crystal; symmetry; theory; result
CoFe4MnI16; P1; ML-r2SCAN+U+rVV10 and PBEsol+U; electronic permittivity 7.23
Nb2NiO6; P321; ML-r2SCAN+U and HSE06; electronic permittivity 5.48
LaBaF5; P2_1/c; ML-HSE06 hybrid DFT; electronic permittivity 2.46
Pu2(SSe4)3; R-3; ML-r2SCAN meta-GGA; electronic permittivity 8.8
VAg3Se2O2; Cmm2; ML-HSE06 hybrid DFT; electronic permittivity 5.73
Sn4AgMgYSrSe8; Pmm2; ML-HSE06 hybrid DFT; electronic permittivity 11.9
W3CrAg4Cs4O16; P-43m; ML-r2SCAN meta-GGA; electronic permittivity by r2SCAN 3.15
ZnTa9PS25O; C2/m; ML-HSE06 hybrid DFT; electronic permittivity 7.14
AlKRbF5; Cmcm; ML-HSE06, on the structure from HSEsol; electronic permittivity in HSE06 1.89
CuAl2CsSbTe5S; P-1; ML-r2SCAN meta-GGA; electronic permittivity by r2SCAN 7.07
In2Rb3I5; C2/m; ML-r2SCAN+rVV10 and HSE06; electronic permittivity 3.80
NaTeO3; R32; ML-r2SCAN meta-GGA; electronic permittivity by r2SCAN 3.95
RbTmSiS4; P212121; ML-r2SCAN and r2SCAN+rVV10; electronic permittivity 4.31
YRbBSbO6; Pmc2_1; ML-r2SCAN meta-GGA; electronic permittivity by r2SCAN 3.16
Sr4PNTe; Cmcm; ML-HSE06 hybrid DFT; electronic permittivity 6.26
CeBS3; Pna2_1; ML-r2SCAN meta-GGA; electronic permittivity 5.94